ML-r2SCAN meta-GGA gives a-SiTaKO$_{x}$ (Si:Ta:K = 51:38:11) (remark: a learned potential made the glass) a static dielectric constant of 8.3.

ML-r2SCAN meta-GGA gives ZnZr$_{2}$P [Cmcm, #63] an intrinsic resistivity at 300 K of 48 μΩ·cm.

ML-r²SCAN+rVV10 with HSE06 band edges gives a cubic CoSi(110) contact on cubic CdF$_{2}$(111) (remark: this method failed a lab check) an n-type barrier height of 0.39 eV.

ML-r²SCAN+rVV10 predicts that the (100) surface plane of PdBa$_{3}$As [P2$_{1}$/c, #14] has a γ$_{surf}$ of 0.47 J/m^2.